Estimates, from a fitted model

Columns: ML-estimated volume per atom [Å³]; ML-estimated shear modulus [GPa]; ML-estimated bulk modulus K [GPa]
CrS2F2: 16.0 23 32.6
CaAgBr3O9 (No. 2): 15.5 16 34.2
Cs3Nb2AsS11: 28 10 16.8
CsNi(MoO4)F: 17.0 22 36.6
Ag21Tl3Te12O16: 19.8 12 47.1
CoAsPbO5: 13.7 31 64
Cs4Te24Mo21: 28 16 28.5
KCa2AlC6O5: 13.7 27 60
Sr0.92Ba0.08Mg2Ag: 27 16 33.2
ScWN3: 12.8 67 143
CsCoC4O4: 19.9 11 24.1
NaCa4(BO2)3: 13.1 47 88
MnInSe2Cl: 25 15 32.3
TePb3O5: 18.5 16 32.9
K3Na(TeO4)2: 15.7 25 46.2
NaH4C4IO5: 12.7 7.9 14.4
Hg3Br4O (No. 198): 28 7.2 23.5
KH3PO4Cl: 13.4 13 23.7
Li3Ca2BiO6: 11.6 51 86
Rb0.4Na0.6PH2OF6: 12.5 9 17.5
SbSe: 27 18 39.8
In4Se3Te0.06S0.94: 27 16 33.5
Y4As3: 24 41 84
H9C8N4OF: 9.5 7.2 14.0
CoC6Mo2: 9.1 150 300
Ca3Ga4Pd8: 17.7 35 104
PNBrCl: 25 5.5 10.8
K2PdCl4I2: 30 6.9 16.2
NaSnTe2: 31 12 24.6
Zn5Re3NO18: 14.1 23 54
YIn2Ge2: 23 28 67
H4C6ClOF (No. 88): 11.7 4.6 9.7